These notes report only estimates from a machine-learned model of what the named methods would give, not calculations or measurements. Some random noise has been added.

For the interfacial work of separation (both surfaces relaxed, impurity retained by the one that binds it more strongly) for an interface holding a sheet density of 1.3e15 aluminum atoms per cm² between Ca(111) and TiSi(210) (remark: not checked against measurements), the ML-predicted r2SCAN value is 1.5 J m-2.
The value we adopt for the ML-predicted HSE06 association energy (positive if bound) for neutral defects of Cu on Si's site next to interstitial W in Si2N2O (Cmc21) is 6.3 eV.
With the ML-predicted HSE06 functional, the incremental interstitial binding energy for diamond-cubic Ge (Fd-3m) containing an extra nickel atom between lattice sites attached to a vacancy with four Mg on neighbouring lattice sites (remark: all defects neutral) works out to 1.68 eV.
As for the interface between Al(001) and VN(001) containing aluminum at a coverage of 0.60 ML (remark: this method has passed no lab check, and failed one on pairs that react), the relaxed work of separation (impurity left on the energetically preferred surface) with ML-predicted r2SCAN+rVV10 comes out at 1.70 J m-2.
For an interface between Hf3Si2 and Ge(111) containing sulfur on the Ge sublattice (remark: an idealized interface), the bulk-to-interface segregation energy expected from ML-predicted r2SCAN is -3.56 eV.
Result for a nitrogen interstitial adjacent to a sodium interstitial (N(i)–Na(i)) in monoclinic gallia, ML-predicted HSE06 level, binding energy (positive = bound) for neutral pair from neutral constituents: 2.53 eV.
The interfacial segregation energy (energy at the preferred interface site, taking the semiconductor interior as zero) for an interface between TiRh3 and Si(100) containing an extra gold atom between lattice sites (remark: an idealized interface), according to ML-predicted r2SCAN, is -2.89 eV.
With the ML-predicted r2SCAN+rVV10 functional, the relaxed separation work (lower of the values for leaving the impurity on the film or on the substrate) for Mo(110) on LaScO3(010) with carbon at 0.22 monolayer coverage where the two meet (remark: this method failed a lab check: a work of adhesion's change between two substrates) works out to 1.6 J m-2.
At the ML-predicted HSE06 level, the binding energy E$_{b}$ (neutral defects, energy released on pairing) for a complex of a phosphorus-for-fluorine substitution and cobalt in an interstitial position in CaF$_{2}$ (Fm$\bar{3}$m, No. 225) is 5.3 eV.
In the case of tantalum substituting for W paired with hafnium at a site normally held by W at nearest-neighbour distance in single-layer WSe2, the defect binding energy (pair and separate parts all uncharged, positive means bound) from ML-predicted HSE06 is 0.77 eV.
For the interface segregation energy (lowest-energy interface site minus semiconductor bulk site) for a substitutional silicon atom at the plane of contact between V3Pt and Ge(110) (remark: an idealized interface), the ML-predicted r2SCAN value is -0.3 eV.
